This document contains no calculations or measurements, only machine-learned estimates of what each named method would give. Some random noise has been added.

The defect-defect binding energy obtained with ML-HSE06 for one Au atom in an interstitial position and Na at a site normally held by Ge in adjacent positions in the germanium lattice (remark: all defects neutral) is 3.1 eV.
For reference, the ML-r2SCAN interface segregation energy (lowest-energy interface site minus semiconductor bulk site) for W at an interstitial site at the buried interface of RhIn (relaxed from COD 1539275)-covered Si(001) (remark: an idealized interface) is -2.3 eV.
ML-r2SCAN predicts the minimum segregation energy (interface minus semiconductor interior, at the most favourable site) for the B interstitial sitting between the WGe2 film and the Si(001) surface (remark: an idealized interface) to be about -3.7 eV.
If ML-r2SCAN is used for TiO2-ended cubic perovskite-type BaTiO3(001) coated with Ir(001), with Mn at 4.7 atoms per nm² at the boundary (remark: not checked against measurements), the resulting relaxed separation work (lower of the values for leaving the impurity on the film or on the substrate) is about 1.67 J/m².
At the ML-HSE06 level, the binding energy for an extra Ru atom on the monolayer directly beside one Hf atom adsorbed on the sheet in monolayer MoSe2 (remark: all defects neutral) is 2.0 eV.
ML-r2SCAN puts the impurity-modified work of separation for TaN(001) (rock salt structure) coated with Na(110), with an amount of P equivalent to 2/3 ML at the boundary (remark: not checked against measurements) at about 0.62 J/m2.
With ML-HSE06, the binding energy (cost of moving the two defects far apart, all species neutral) for Li at a site normally held by W and an interstitial Sc atom on neighbouring sites in WS2 (P63/mmc) is 4.3 eV.
The ML-r2SCAN+rVV10 data give the work of separation (relaxed separated slabs minus the joined interface, per unit area, with the impurity on its preferred side) for Ir(111)/GaN(10-10) (wurtzite structure) with 0.88 ML of P between film and substrate (remark: this method failed its lab check) as 1.4 J/m².
ML-r2SCAN | Bi(0001) bonded to W-ended W2B(001) (CuAl2 structure) with an amount of Mg equivalent to 0.86 ML in between (remark: not checked against measurements) | relaxed work of separation (cost per unit area of detaching the film, with the impurity on the more favourable face) | about 1.7 J/m²
